Estimated by a model fitted to DFT

alpha-quartz silica, Cu-K pair (Cu_{Si}–Kᵢ)
functional: surrogate hybrid DFT (HSE06)
binding energy (positive if they attract) (Cu_Si(0) + K_i(+1) → Cu_Si–K_i(+1)): 1.07 eV